P4/nmm Bi2OS2(001) on P42/mnm SnO2(100)
functional: ML-r2SCAN+rVV10 with HSE06 band edges
conduction-band edge of Bi₂OS₂ above that of SnO₂: 0.83 eV

P63/mmc InGaO3(0001) on F-43m GaP(110)
functional: ML-r2SCAN+rVV10 with HSE06 band edges
conduction-band edge of InGaO₃ above that of GaP: -1.75 eV

Pna21 CdP2(100) on Pnma LaYO3(001)
functional: ML-r2SCAN+rVV10 with HSE06 band edges
conduction-band edge of CdP₂ above that of LaYO₃: -2.28 eV

Li₃As(0001) grown on cubic CdS(111)A, fit 2
functional: ML-r2SCAN+rVV10 with HSE06 band edges
conduction-band edge of Li₃As above that of CdS: 0.53 eV

Si₃Ge(112) [diamond structure (110)] grown on tetragonal BaTiO₃(100)
functional: ML-r2SCAN+rVV10 with HSE06 band edges
conduction-band edge of Si₃Ge above that of BaTiO₃: 0.44 eV

SiC₂N₄(100) grown on ZnCr₂O₄(110)
functional: ML-r2SCAN+rVV10 with HSE06 band edges
conduction-band edge of SiC₂N₄ above that of ZnCr₂O₄: 0.96 eV

K₂SiF₆(110) grown on SrUO₄(112̄0)
functional: ML-r2SCAN+rVV10 with HSE06 band edges
conduction-band edge of K₂SiF₆ above that of SrUO₄: 3.19 eV

I41/amd CaCrO4(110) on P63mc ZnO(10-10)
functional: ML-r2SCAN+rVV10 with HSE06 band edges
conduction-band edge of CaCrO₄ above that of ZnO: -0.54 eV

Sr₃P₂O₈(0001) grown on MoO₃(100)
functional: ML-r2SCAN+rVV10 with HSE06 band edges
conduction-band edge of Sr₃P₂O₈ above that of MoO₃: 5.81 eV

MgTe(112̄0) grown on AcCl₃(101̄0)
functional: ML-r2SCAN+rVV10 with HSE06 band edges
conduction-band edge of MgTe above that of AcCl₃: -0.35 eV

Fm-3m MgSe(100) on F-43m GaAs(100)
functional: ML-r2SCAN+rVV10 with HSE06 band edges
conduction-band edge of MgSe above that of GaAs: -0.21 eV

P4mm BaTiO3(100) on C2/m Al2O3(100)
functional: ML-r2SCAN+rVV10 with HSE06 band edges
conduction-band edge of BaTiO₃ above that of Al₂O₃: -3.30 eV

CaMg₂Bi₂(0001) grown on SrUO₄(011̄2)
functional: ML-r2SCAN+rVV10 with HSE06 band edges
conduction-band edge of CaMg₂Bi₂ above that of SrUO₄: 0.57 eV

WSe₂(0001) grown on MgMoN₂(0001)
functional: ML-r2SCAN+rVV10 with HSE06 band edges
conduction-band edge of WSe₂ above that of MgMoN₂: -0.99 eV

Te₂O₅(001) grown on VFeSb(100)
functional: ML-r2SCAN+rVV10 with HSE06 band edges
conduction-band edge of Te₂O₅ above that of VFeSb: -0.30 eV

Xe(111) grown on RbH(110)
functional: ML-r2SCAN+rVV10 with HSE06 band edges
conduction-band edge of Xe above that of RbH: -0.71 eV

Fm-3m Li2O(111) on P-3m1 MgI2(0001)
functional: ML-r2SCAN+rVV10 with HSE06 band edges
conduction-band edge of Li₂O above that of MgI₂: 4.26 eV

BaZrN₂(001) grown on CuScO₂(112̄0)
functional: ML-r2SCAN+rVV10 with HSE06 band edges
conduction-band edge of BaZrN₂ above that of CuScO₂: -1.16 eV

tetragonal ZrO₂(100) grown on RbLaO₂(101̄4)
functional: ML-r2SCAN+rVV10 with HSE06 band edges
conduction-band edge of ZrO₂ above that of RbLaO₂: 0.66 eV

Fm-3m Mg2Si(111) on P-3m1 Li2CeP2(0001)
functional: ML-r2SCAN+rVV10 with HSE06 band edges
conduction-band edge of Mg₂Si above that of Li₂CeP₂: -0.10 eV

Fdd2 PtF4(100) on Pm-3m Ca3PN(100)
functional: ML-r2SCAN+rVV10 with HSE06 band edges
conduction-band edge of PtF₄ above that of Ca₃PN: -0.29 eV

BiOF(001) grown on TiCoSb(110)
functional: ML-r2SCAN+rVV10 with HSE06 band edges
conduction-band edge of BiOF above that of TiCoSb: -0.47 eV

ZnGeAs₂(100) grown on BiGaO₃(001)
functional: ML-r2SCAN+rVV10 with HSE06 band edges
conduction-band edge of ZnGeAs₂ above that of BiGaO₃: 0.38 eV

RuP₂(010) grown on tetragonal HfO₂(001), fit 2
functional: ML-r2SCAN+rVV10 with HSE06 band edges
conduction-band edge of RuP₂ above that of HfO₂: -1.92 eV